Crystal  Space group  Case  Method  Remark  Result
RhIn deposited on Si(001), with W segregation  -  -  ML-r2SCAN meta-GGA  -  interface energy 0.35 J/m2
AuCu3-type TmIn3(100)/wolframite InNbO4(010) Schottky contact  -  -  ML-r2SCAN+rVV10 with HSE06 band edges  this method failed a lab check; 4f levels left out  n-type Schottky barrier 0.67 eV
MgCu3Cl2(OH)6 in bilayer form  -  -  ML-r2SCAN+rVV10  this method failed a lab check  separation energy per unit area 0.740 J/m2
GaAs1−xSbx (x = 0.4375)/AlAs1−xSbx (x = 0.1875) heterojunction, (110) orientation, at the in-plane lattice constant of InP  -  -  ML-HSE06 with spin–orbit coupling  this method failed a lab check  valence band step from AlAs0.8125Sb0.1875 to GaAs0.5625Sb0.4375 0.61 eV
Ta4Nb3  R-3m  -  ML-r2SCAN meta-GGA  -  plasma energy 7.80 eV
RaBiO2(NO3)  Cm  -  ML-r2SCAN meta-GGA  without LO-TO splitting  highest optical phonon frequency at Γ 1437 cm⁻¹
TiSi2GeN4  Pbam  N diffusion via vacancies, path: the easiest  ML-r2SCAN on a learned potential's paths  -  migration barrier 1.70 eV
Sr2Au3  Immm  -  ML-r2SCAN meta-GGA  -  plasma energy 4.53 eV
CuAu(101)/CaTiO3(001) stack  -  -  ML-r2SCAN+rVV10 with HSE06 band edges  -  n-type Schottky barrier 0.49 eV
RhO2 deposited on Si(110), with Sb segregation  -  -  ML-r2SCAN with HSE06 band edges  this method failed a lab check  n-type Schottky barrier 0.49 eV
Tl2PaU3O12  R-3m  -  ML-r2SCAN meta-GGA  -  formation energy -3.05 eV atom⁻¹
BiSb6Al(311) slab  Fm-3m  -  ML-r2SCAN meta-GGA  -  surface energy γ 0.30 J/m2
cubic C(110)/cubic CdSe(100)  -  -  ML-r2SCAN+rVV10 with HSE06 band edges  -  valence band step from CdSe to C -0.60 eV
non-crystalline Ti/Nb-doped HfO2 (4 cation % Ti and 3 cation % Nb)  -  -  ML-r2SCAN meta-GGA  a learned potential made the glass  DC dielectric constant 19.7
LiTaSn2N4  Pmma  (100) surface  ML-r2SCAN meta-GGA  -  surface energy γ 0.58 J/m2
In5As3S3  Pmm2  -  ML-r2SCAN+rVV10  -  lattice contribution to the thermal conductivity at room temperature (directional average, single isotope per element, r2SCAN + BTE) 4.3 W m⁻¹ K⁻¹